{"formula": "Cu1 Fe4 Ga5", "sg": "P4/mmm", "xc": "ML-r²SCAN", "hyperbolic window width [eV]": 0.000}
{"formula": "Ba5Bi2Ga", "sg": "I4/mcm", "xc": "ML-r²SCAN", "hyperbolic window width [eV]": 0.000}
{"formula": "Cu4 Nb1 Ti5", "sg": "P4/mmm", "xc": "ML-r²SCAN", "hyperbolic window width [eV]": 0.000}
{"formula": "Al8 Co6 Ge9 La10 Ni12 Zn5", "sg": "P63mc", "xc": "ML-r²SCAN", "hyperbolic window width [eV]": 0.000}
{"formula": "AuAl2Ga", "sg": "R3m", "xc": "ML-r²SCAN", "hyperbolic window width [eV]": 0.000}
{"formula": "Ga1 Ge1 Mg2 Rh4", "sg": "P4/mmm", "xc": "ML-r²SCAN", "hyperbolic window width [eV]": 0.000}
{"formula": "Sr2Pd4GeSb3", "sg": "P-4m2", "xc": "ML-r²SCAN", "hyperbolic window width [eV]": 0.000}
{"formula": "In1 La5 Mg2", "sg": "Pbam", "xc": "ML-r²SCAN", "hyperbolic window width [eV]": 0.000}
{"formula": "Eu2 In1 O1", "sg": "Cmcm", "xc": "ML-r2SCAN+rVV10", "hyperbolic window width [eV]": 0.009}
{"formula": "In3 Th1 Zn2", "sg": "P6/mmm", "xc": "ML-r²SCAN", "hyperbolic window width [eV]": 0.000}
{"formula": "Ge6 Mo1 Ni30 Pt2 W1", "sg": "Pmm2", "xc": "ML-r²SCAN", "hyperbolic window width [eV]": 0.000}
{"formula": "WVRh6", "sg": "P4/mmm", "xc": "ML-r²SCAN", "hyperbolic window width [eV]": 0.000}